Values estimated by a neural network for real and hypothetical materials (not simulated directly):

1. NaYO2 in R-3m, Na vacancy, in the growth that favours it most: ML-r²SCAN with HSE06 band edges (remark: further charges may be stable) defect formation energy at the valence band maximum (q = -1) 2.9 eV
2. Ca₄Ta₂O₉ in No. 14, Ti-for-Ta substitution (TiTa), in the growth limit that most favours this defect: ML-r²SCAN with HSE06 band edges (remark: further charges may be stable) defect formation energy at the valence band maximum (q = -1) 2.7 eV
3. holmium niobate in No. 15, Nb vacancy defect (VNb), in the growth limit that most favours this defect: ML-r²SCAN with HSE06 band edges (remark: further charges may be stable) defect formation energy at the valence band maximum (q = -1) 7.0 eV
4. ordered Cd₀.₂Zn₀.₈Te₀.₈Se₀.₂ in No. 44, Li-for-Zn substitution (LiZn), in the growth limit that most favours this defect: ML-r²SCAN+rVV10 with HSE06 band edges (remark: further charges may be stable) defect formation energy at the valence band maximum (q = -1) 0.9 eV
5. pyrochlore lutetium stannate, Sb-for-Sn substitution (SbSn), in the growth limit that most favours this defect: ML-r²SCAN with HSE06 band edges (remark: further charges may be stable) defect formation energy at the valence band maximum (q = -1) 4.6 eV
6. yttrium pyrogermanate in No. 14, Ge vacancy defect (VGe), in the growth limit that most favours this defect: ML-r²SCAN with HSE06 band edges (remark: further charges may be stable) defect formation energy at the valence band maximum (q = -1) 8.3 eV
7. ordered Hf₀.₇₅Zr₀.₂₅O₂ in No. 1, Ta-for-Zr substitution (TaZr), in the growth limit that most favours this defect: ML-r²SCAN with HSE06 band edges (remark: further charges may be stable) defect formation energy at the valence band maximum (q = -1) 5.8 eV
8. AgGeSiP₃ in No. 8, Al-for-Si substitution (AlSi), in the growth limit that most favours this defect: ML-r²SCAN with HSE06 band edges (remark: further charges may be stable) defect formation energy at the valence band maximum (q = -1) 0.1 eV
9. Sr₂CaSb₂ in No. 72, Sr-on-Ca antisite (SrCa), in the growth limit that most favours this defect: ML-r²SCAN+rVV10 with HSE06 band edges (remark: further charges may be stable) defect formation energy at the valence band maximum (q = -1) 2.0 eV
10. ordered Ga₀.₅Al₀.₅As in No. 115, Mg-for-Ga substitution (MgGa), in the growth limit that most favours this defect: ML-r²SCAN with HSE06 band edges (remark: further charges may be stable) defect formation energy at the valence band maximum (q = -1) 1.2 eV
11. Mg3Cd2O5 in P21/m, interstitial H, in the growth that favours it most: ML-r²SCAN with HSE06 band edges (remark: further charges may be stable) defect formation energy at the valence band maximum (q = -1) 5.3 eV
12. Ca3Al2As4 in C2/c, As vacancy, in the growth that favours it most: ML-r²SCAN with HSE06 band edges (remark: further charges may be stable) defect formation energy at the valence band maximum (q = -1) 3.1 eV
13. ordered Ga₀.₅Al₀.₅Sb in No. 122, H in an interstitial position (Hᵢ), in the growth limit that most favours this defect: ML-r²SCAN+rVV10 with HSE06 band edges (remark: further charges may be stable) defect formation energy at the valence band maximum (q = -1) 2.4 eV
14. ordered Cd₀.₁₂₅Zn₀.₈₇₅Se in No. 216, Na-for-Zn substitution (NaZn), in the growth limit that most favours this defect: ML-r²SCAN with HSE06 band edges (remark: further charges may be stable) defect formation energy at the valence band maximum (q = -1) 1.5 eV
15. ordered GeSe₀.₂₅S₀.₇₅ in No. 2, Fe-for-Ge substitution (FeGe), in the growth limit that most favours this defect: ML-r²SCAN+rVV10 with HSE06 band edges (remark: further charges may be stable) defect formation energy at the valence band maximum (q = -1) 2.2 eV
16. PdBi₄S₇ in No. 31, Co-for-Pd substitution (CoPd), in the growth limit that most favours this defect: ML-r²SCAN with HSE06 band edges (remark: further charges may be stable) defect formation energy at the valence band maximum (q = -1) 1.7 eV